Estimated by a model fitted to DFT

crystal & functional & remark & result \\
\hline
Tl(0001) on Nb-ended Nb2AlC(0001) (211 MAX structure) & ML-predicted r2SCAN+rVV10 & this method has passed no lab check, and failed one on pairs that react & interfacial cleavage energy 2.4 J m⁻² \\
Heusler Co2MnGe(111)/trigonal SrMg2As2(10-11) junction & ML-predicted r2SCAN+rVV10 & this method failed a lab check: work of separation & work of separation (WoS) 1.92 J m⁻² \\
delafossite PtCoO2(0001)/monoclinic MoO2(10-1) junction & ML-predicted r2SCAN+rVV10 & - & work of separation (WoS) 3.63 J m⁻² \\
orthorhombic FeAl3Si2(001)/rock-salt KF(100) junction & ML-predicted r2SCAN+rVV10 & this method failed a lab check: work of separation & work of separation (WoS) 0.62 J m⁻² \\
cubic ZrB12(100)/orthorhombic ZrGe2(010) junction & ML-predicted r2SCAN+rVV10 & - & work of separation (WoS) 3.17 J m⁻² \\
Fd-3m Bi2Ir2O7(111) on Pm-3n Nb3Au(111) & ML-predicted r2SCAN+rVV10 & - & work of separation (WoS) 4.5 J m⁻² \\
D03 Fe3Al(100)/cubic YPt3(100) junction & ML-predicted r2SCAN+rVV10 & - & work of separation (WoS) 5.36 J m⁻² \\
tetragonal TiH2(101)/tetragonal ZnF2(100) junction & ML-predicted r2SCAN+rVV10 & this method failed a lab check: work of separation & work of separation (WoS) 1.17 J m⁻² \\
rhombohedral LaAlO3(01-12)/orthorhombic Sb2S3(100) junction & ML-predicted r2SCAN+rVV10 & - & work of separation (WoS) 0.56 J m⁻² \\
cubic LaMg2(110)/zinc-blende ZnTe(110) junction & ML-predicted r2SCAN+rVV10 & this method failed a lab check: work of separation & work of separation (WoS) 1.52 J m⁻² \\
orthorhombic YGe3(010)/cubic GaSb(100) junction & ML-predicted r2SCAN+rVV10 & this method failed a lab check: work of separation & work of separation (WoS) 1.94 J m⁻² \\
cubic TiC(100)/cubic LaMg2(110) junction & ML-predicted r2SCAN+rVV10 & - & work of separation (WoS) 2.1 J m⁻² \\